Estimates, from a fitted model

ML-estimated energy gap [eV]
NaAs0.3Sb0.7Se2 1.4
Ba2ZnCo2(SO)2 1.3
CaGeHgSe4 (space group Ama2) 2.3
BaRe0.2Mn0.8H9 2.7
CsMgSb 1.0
CsAs2Se 1.6
CuInS0.1Se1.9 1.0
InTm(CuTe2)2 0.9
P1.9Ta0.1Se5 1.9
Sb2S2.04Se0.96 1.4
Er(GaS2)3 2.8
Mn2ZnP2O10 2.2
Na2HAsO3 4.9
La0.8Y0.2N 1.4
Ba2Bi2S5 1.3
LaSnCsO4 4.2